Estimates for ideal, clean interfaces

estimated r2SCAN+rVV10 gives monoclinic NbAs₂(001) on a hexagonal MoSe₂(0001) substrate (remark: this method failed a lab check: work of separation) a work of separation of 0.9 J/m^2.